Properties predicted by machine learning for possibly hypothetical materials

With ML-HSE, we obtain for CdLaNb2O3N3 [Pc, monoclinic] a ΔHf of -1.78 eV/atom.